Rough figures, taken from calculations and perturbed at random

Formula  Symmetry  Case  Method  Remark  Result
AlN  -  Be(Al)-C(N)  approximate HSE06 hybrid DFT  -  binding energy (positive if they attract) (Be_Al(-1) + C_N(-1) → Be_Al–C_N(-2)) -0.71 eV
GaN  -  Fe(Ga)-P(N)  approximate HSE06 hybrid DFT  -  binding energy (positive if they attract) (Fermi level at mid-gap) 0.37 eV
alpha-quartz SiO2  P3221  C on Si's site next to interstitial Na  approximate HSE06 hybrid DFT  the host may rearrange around C_Si–Na_i(-2); some electrons of C_Si–Na_i(-2) may be the host's own; C_Si–Na_i can rearrange into a lower defect; the host may rearrange around Na_i(-1)  binding energy (positive if they attract) (C_Si(0) + Na_i(-1) + e⁻ → C_Si–Na_i(-2)) 2.17 eV
GaP  -  N(P)-Zn(Ga)  approximate HSE06 hybrid DFT  -  binding energy (positive if they attract) (N_P(0) + Zn_Ga(-1) → N_P–Zn_Ga(-1)) 0.06 eV
Ge  -  In(Ge)-Sn(Ge)  approximate HSE06 hybrid DFT  -  binding energy (positive if they attract) (In_Ge(-1) + Sn_Ge(0) → In_Ge–Sn_Ge(-1)) -0.01 eV
theta-Al2O3  -  N(O)-Vac(Al)  approximate HSE06 hybrid DFT  N_O–v_Al(+4) may not be converged; N_O–v_Al can rearrange into a lower defect; the host may rearrange around v_Al(+1)  binding energy (positive if they attract) (N_O(+3) + v_Al(+1) → N_O–v_Al(+4)) 6.76 eV
alpha-SnO  P4/nmm  N on O's site next to a vacancy of Sn  approximate HSE06 hybrid DFT  -  binding energy (positive if they attract) (between neutral defects) -0.99 eV
wurtzite ZnO  P63mc  Li on Zn's site next to N on O's site  approximate HSE06 hybrid DFT  Li_Zn probably holds its hole too weakly here  binding energy (positive if they attract) (Li_Zn(-1) + N_O(0) → Li_Zn–N_O(-1)) 0.78 eV
diamond cubic Si  Fd-3m  B on Si's site next to interstitial F  approximate HSE06 hybrid DFT  -  binding energy (positive if they attract) (between neutral defects) 2.15 eV
cubic diamond (C)  -  Mg(C)-Si(C)  approximate HSE06 hybrid DFT  -  binding energy (positive if they attract) (Mg_C(-2) + Si_C(0) → Mg_C–Si_C(-2)) -1.72 eV
CdTe  -  Ag(Cd)-Vac(Cd)  approximate HSE06 hybrid DFT  Ag_Cd–v_Cd(-3) is lower with its parts further apart; Ag_Cd–v_Cd can rearrange into a lower defect  binding energy (positive if they attract) (Ag_Cd(-1) + v_Cd(-2) → Ag_Cd–v_Cd(-3)) -0.69 eV
InP  -  Si(In)-Vac(In)  approximate HSE06 hybrid DFT  Si_In–v_In(+1) can rearrange into a lower defect; the host may rearrange around Si_In–v_In(+1); Si_In–v_In can rearrange into a lower defect; v_In(0) can rearrange into a lower defect; the host may rearrange around v_In(0); v_In can rearrange into a lower defect  binding energy (positive if they attract) (Si_In(+1) + v_In(0) → Si_In–v_In(+1)) -0.33 eV
beta-Si3N4  -  B(Si)-Vac(N)  approximate HSE06 hybrid DFT  B_Si–v_N(-4) can rearrange into a lower defect; the host may rearrange around B_Si–v_N(-4); B_Si–v_N(-4) may not be converged  binding energy (positive if they attract) (B_Si(-1) + v_N(-3) → B_Si–v_N(-4)) -1.9 eV
C-type Sc2O3  -  Mg(Sc)-N(O)  approximate HSE06 hybrid DFT  -  binding energy (positive if they attract) (Mg_Sc(-1) + N_O(+2) → Mg_Sc–N_O(+1)) 1.07 eV
MgO  -  Li(Mg)-N(O)  approximate HSE06 hybrid DFT  -  binding energy (positive if they attract) (between neutral defects) 1.77 eV
m-HfO2  -  N(O)-Nb(Hf)  approximate HSE06 hybrid DFT  the host may rearrange around N_O–Nb_Hf(+4); the host may rearrange around N_O(+3)  binding energy (positive if they attract) (N_O(+3) + Nb_Hf(+1) → N_O–Nb_Hf(+4)) 0.21 eV
ordered Hf0.5Zr0.5O2  Pc  La(Hf)-La(Hf), ordered arrangement of the alloy atoms  approximate HSE06 hybrid DFT  the host may rearrange around La_Hf–La_Hf(0); La_Hf–La_Hf can rearrange into a lower defect  binding energy (positive if they attract) (La_Hf(0) + La_Hf(0) → La_Hf–La_Hf(0)) 0.53 eV
Si2N2O  Cmc2_1  C(N)-O(N)  approximate HSE06 hybrid DFT  -  binding energy (positive if they attract) (C_N(0) + O_N(+1) → C_N–O_N(+1)) 0.1 eV
rutile GeO2  P4_2/mnm  Ga(Ge)-N(O)  approximate HSE06 hybrid DFT  -  binding energy (positive if they attract) (Ga_Ge(-1) + N_O(-1) → Ga_Ge–N_O(-2)) -0.64 eV
2H-MoS2  P63/mmc  W on Mo's site next to interstitial H  approximate HSE06 hybrid DFT  -  binding energy (positive if they attract) (W_Mo(0) + H_i(+1) → W_Mo–H_i(+1)) 0.12 eV
GaAs  -  S(As)-S(As)  approximate HSE06 hybrid DFT  the host may rearrange around S_As–S_As(0)  binding energy (positive if they attract) (between neutral defects) 0.72 eV
monoclinic ZrO2  P21/c  Ga on Zr's site next to Ta on Zr's site  approximate HSE06 hybrid DFT  the host may rearrange around Ga_Zr–Ta_Zr(+2); the host may rearrange around Ga_Zr(+1)  binding energy (positive if they attract) (Ga_Zr(+1) + Ta_Zr(+1) → Ga_Zr–Ta_Zr(+2)) 0.25 eV
hexagonal BN  -  N(B)-H(i)  approximate HSE06 hybrid DFT  the host may rearrange around N_B(-1)  binding energy (positive if they attract) (N_B(-1) + H_i(-1) → N_B–H_i(-2)) 2.18 eV
anatase TiO2  -  F(O)-F(O)  approximate HSE06 hybrid DFT  -  binding energy (positive if they attract) (Fermi level at the host's own trapped hole's level) 0.09 eV